# ML estimates for materials that may not exist (not calculations)

orthorhombic Sc2S2BrCl (space group No. 25) / ML-r2SCAN+rVV10 / hole mass 0.7 m_e